Sc_Ga in ordered GaAs0.875P0.125 (#216) was studied in ML-HSE (remark: further charges may be stable), where its transition level above valence band (+1/0) equals 0.01 eV.

Within ML-DD-RSH-CAM, V_S in BaCoS2 (#63) (remark: further charges may be stable) is found to have a transition level above valence band (+1/0) of 1.66 eV.

Within ML-r2SCAN with HSE06 band edges, V_F in CaCuPdF8 (#146) (remark: further charges may be stable) is found to have a transition level above valence band (+1/0) of 1.34 eV.

Within ML-HSE, Cr_Hf in HfO2 (#29) (remark: further charges may be stable) is found to have a transition level above valence band (+1/0) of 0.97 eV.

Within ML-r2SCAN with HSE06 band edges, C_O in Sc2ZrO5 (#9) (remark: further charges may be stable) is found to have a transition level above valence band (+1/0) of 3.11 eV.

Within ML-DD-RSH-CAM, H_i in ordered Hf0.5Ti0.5O2 (#13) (remark: further charges may be stable) is found to have a transition level above valence band (+1/0) of 4.32 eV.

Within ML-r2SCAN with HSE06 band edges, Cl_O in MgPdPt2O6 (#65) (remark: further charges may be stable) is found to have a transition level above valence band (+1/0) of 1.62 eV.

V_F in Ca3Ni4OF12 (#2) was studied in ML-DD-RSH-CAM (remark: further charges may be stable), where its transition level above valence band (+1/0) equals 5.50 eV.